ML-DFT (r2SCAN) gives the (0 0 1) surface of intermetallic Pu5Ru3 (No. 140) a surface energy of 1.26 J/m2.

ML-DFT (r2SCAN) gives the (1 2 0) surface of calcium cerium copper silicide CaCeCuSi (No. 38) a surface energy of 0.91 J/m2.